Values estimated by a neural network for real and hypothetical materials (not first-principles results).

At the ML-HSE06 level, rhombohedral Ba2PrSbO6 [R-3] shows an ε_inf of 3.82. At the ML model of the study of a defect (r2SCAN, against HSE06's band edges) level, Pm on In's site in InAs [P63mc] (remark: further charges may be stable) shows an E_f(defect) at E_F = (E_V + E_C)/2 for the most favorable chemical potentials of 1.70 eV.